Estimates for ideal, clean interfaces

tetragonal ZrAl3(001) on a D0a Cu3Al(021) substrate; ML-r2SCAN+rVV10; work of separation: 2.91 J/m²
hexagonal Ru(0001) on a rhombohedral AlF3(10-11) substrate; ML-r2SCAN+rVV10 (remark: this method failed a lab check: work of separation); work of separation: 0.63 J/m²
cubic VN(100) on a body-centered cubic Nb(110) substrate; ML-r2SCAN+rVV10; work of separation: 3.27 J/m²
cubic LaMg2(111) on an ilmenite-type CaSnO3(01-12) substrate; ML-r2SCAN+rVV10 (remark: this method failed a lab check: work of separation); work of separation: 2.51 J/m²
ZrO2-terminated cubic perovskite-type BaZrO3(001)–Ba(110) interface; ML-r2SCAN+rVV10 (remark: this method failed a lab check: a work of adhesion's change between two substrates); work of separation: 1.25 J/m²
CaF2-type NiSi2(110) on a cubic Cu3TaSe4(110) substrate; ML-r2SCAN+rVV10 (remark: this method failed a lab check: work of separation); work of separation: 1 J/m²
P-3m1 Ba3MgNb2O9(01-11) on P42/mnm CoF2(100); ML-r2SCAN+rVV10; work of separation: 0.76 J/m²
P6322 Ni3N(10-11) on I4/mmm HfH2(101); ML-r2SCAN+rVV10; work of separation: 3.58 J/m²
hexagonal Nb3Se4(10-10) on a NaCl-type HoN(100) substrate; ML-r2SCAN+rVV10 (remark: this method failed a lab check: work of separation); work of separation: 1.53 J/m²
cubic YNiBi(100) on a tetragonal CaO2(001) substrate; ML-r2SCAN+rVV10; work of separation: 3.4 J/m²
P-6m2 MoC(10-10) on Fm-3m LiBr(100); ML-r2SCAN+rVV10 (remark: this method failed a lab check: work of separation); work of separation: 0.33 J/m²
orthorhombic Cu2SnTe3(101) on a tetragonal TiGa3(001) substrate; ML-r2SCAN+rVV10; work of separation: 1.58 J/m²
cubic HfW2(100) on a tetragonal Cu2ZnGeSe4(001) substrate; ML-r2SCAN+rVV10 (remark: this method failed a lab check: work of separation); work of separation: 3.35 J/m²
P63/mmc Nb2GaC(0001) on Fd-3m MgRh2O4(111); ML-r2SCAN+rVV10 (remark: this method failed a lab check: work of separation); work of separation: 4.13 J/m²
hexagonal Ru(10-11) on a C49 HfGe2(021) substrate; ML-r2SCAN+rVV10; work of separation: 3.5 J/m²
orthorhombic ScSi(010) on a trigonal La2O3(01-11) substrate; ML-r2SCAN+rVV10 (remark: this method failed a lab check: work of separation); work of separation: 1.66 J/m²
cubic Laves phase NdMg2(111) on a face-centered cubic Au(111) substrate; ML-r2SCAN+rVV10; work of separation: 2.79 J/m²
fluorite-type ThO2(110)–Y(0001) interface; ML-r2SCAN+rVV10 (remark: this method failed a lab check: a work of adhesion's change between two substrates); work of separation: 1.61 J/m²
Im-3m Ir3Ge7(100) on Cmce Ba2PdF6(100); ML-r2SCAN+rVV10 (remark: this method failed a lab check: work of separation); work of separation: 0.92 J/m²
Cmcm LaRh(010) on P63/mmc VP(10-10); ML-r2SCAN+rVV10; work of separation: 1.88 J/m²
P63/mmc Ta4AlC3(0001) on I41/amd MoB(001); ML-r2SCAN+rVV10; work of separation: 5.46 J/m²
body-centered cubic Na(110) on a monoclinic As2S3(010) substrate; ML-r2SCAN+rVV10 (remark: this method failed a lab check: work of separation); work of separation: 1.57 J/m²
cubic ScPt(110) on a cubic BaSnO3(110) substrate; ML-r2SCAN+rVV10 (remark: this method failed a lab check: work of separation); work of separation: 2.78 J/m²
P4/mbm Ta3B2(100) on Pm-3m YAg(110); ML-r2SCAN+rVV10; work of separation: 2.98 J/m²